Output of a DFT surrogate for possibly hypothetical materials:

When Ga3Rh2Y in Cmcm, orthorhombic is calculated with ML-r2SCAN, the lowest bulk plasmon energy is 14.9 eV.
When Nb4Co4Si7 in I4/mmm is calculated with ML-r2SCAN, the ρ_0λ product is 23.4 ×10⁻¹⁶ Ω m².
When C10H17NO5Se in P-1, triclinic is calculated with ML-r²SCAN + spin-orbit coupling, the valence-band spin-splitting constant is 0.0000 eV Å.
When Zn5Ir5Pd2 in C2/m, monoclinic is calculated with ML-r2SCAN, the electronic DOS at the Fermi energy is 0.590 per eV per atom.
We ran ML-r2SCAN on BiFe3Zr5Hf7 in Pnma, orthorhombic and found that its largest local spin moment inside an integration sphere is 1.57 μ_B.
When Sn3HfDy2S11 in Pnma, orthorhombic is calculated with ML-r2SCAN, the Young's modulus of elasticity is 88 GPa.
We ran ML-r²SCAN+rVV10 on ThLa3S2 in Immm, orthorhombic and found that its √⟨v_F²⟩ is 4.26 ×10⁵ m/s.
When DyBi3O6 in Cmc21, orthorhombic is calculated with ML-r2SCAN, the max. thickness-shear k² is 14.4 %.
We ran ML-r2SCAN on Al4Pt3NbLa2 in P-4m2, tetragonal and found that its bulk modulus −V(∂P/∂V) is 118 GPa.
We ran ML-r2SCAN on Rh4Ir2InAl4Mg in Cm, monoclinic and found that its ratio of bulk to shear moduli (K/G) is 1.97.
When SmSiO in R-3m, rhombohedral is calculated with ML-r2SCAN, the maximum phonon wavenumber is 571 1/cm.
When Al3NiPd2 in P63/mmc, hexagonal is calculated with ML-r2SCAN, the interband ε_2 at 0.75 eV is 21.6.
We ran ML-r2SCAN on In4Al3Sc3SrO16 in C222, orthorhombic and found that its Young's modulus of elasticity is 195 GPa.
We ran ML-r2SCAN on AlAuLa6 in P4/mmm, tetragonal and found that its √⟨v_F²⟩ is 3.19 ×10⁵ m/s.
We ran ML-r²SCAN+rVV10 with HSE06 band edges on hexagonal ScAl3C3(0001)/rhombohedral RbHoS2(0001) (remark: 4f levels left out) and found that its barrier height for electrons going from the substrate to the film is -0.07 eV.
When Mg0.83Zr0.17O0.635N0.357 glass is calculated with ML-r²SCAN+rVV10 (remark: a learned potential made the glass), the bond length averaged over all bonds is 2.112 Å.
We ran ML-r²SCAN+U shifted to the HSE06 gap on S2VO5 in I41/amd, tetragonal and found that its birefringence in the long-wavelength limit is 0.173.
We ran ML-r²SCAN+rVV10 on Ba2LaPo3 in P-3m1 and found that its interband ε_2 at 0.75 eV is 2.92.
When Al2Pt2IrFeHf2 in P-4m2, tetragonal is calculated with ML-r2SCAN, the μ_0M_s is 0.009 T.
We ran ML-r²SCAN+rVV10 on TiSi2(010) (C54 structure) with a Cu(111) overlayer (remark: this method failed a lab check) and found that its contact angle θ is 48 °.
We ran ML-r²SCAN+U on RhFeBa3O6 in R-3c, rhombohedral and found that its molecular-field ordering temperature is 33 K.
We ran ML-r2SCAN on ZnLuZr2 in P4/mmm, tetragonal and found that its interband ε_2 at 1.5 eV is 27.1.
We ran ML-r2SCAN on Ca5Zr3Ti2O15 in Cm and found that its lattice contribution to the static dielectric constant is 52.
We ran ML-r2SCAN on AlNbCaSrO6 in P-1, triclinic and found that its phonon contribution to the Helmholtz free energy (T = 298 K) is 41 meV per atom.
When AgGe2Al3 in P31m, trigonal is calculated with ML-r2SCAN, the unscreened free-carrier plasma energy ħω_p is 4.71 eV.
When W2BaCs2O8 in R-3m, rhombohedral is calculated with ML-r²SCAN shifted to the HSE06 gap, the birefringence in the long-wavelength limit is 0.0124.
When DyCaCsSe3 in P21/c, monoclinic is calculated with ML-r2SCAN, the phonon contribution to the Helmholtz free energy (T = 100 K) is 14.6 meV per atom.
When SnCuAg4 in P4/mmm, tetragonal is calculated with ML-r2SCAN, the DOS at E_F is 0.269 per eV per atom.
When Au3Pt3La4Ba10 in Cmcm, orthorhombic is calculated with ML-r2SCAN, the L* (CIELAB colour) is 78.9.
We ran ML-r2SCAN on the (211) surface of WCr2Ga in P4/mmm and found that its tensile surface stress τ averaged over in-plane directions is 1.94 N/m.
We ran ML-r²SCAN+rVV10 on amorphous Ti59Sb13Se28 (remark: a learned potential made the glass) and found that its average CN is 9.0.
When Hf3AgS6 in R-3, rhombohedral is calculated with ML-r2SCAN, the real part of the relative permittivity at 633 nm is 9.5.